{"compound": "cubic Y4BiSb3", "space_group": "#221", "method": "ML-r2SCAN", "unscreened plasma frequency [eV]": 1.99}
{"compound": "orthorhombic TcHfNb", "space_group": "#74", "method": "ML-r2SCAN", "unscreened plasma frequency [eV]": 4.16}
{"compound": "monoclinic Rh2Si6Ru", "space_group": "#12", "method": "ML-r2SCAN", "unscreened plasma frequency [eV]": 3.12}
{"compound": "tetragonal La9ScSr2", "space_group": "#123", "method": "ML-r2SCAN", "unscreened plasma frequency [eV]": 2.31}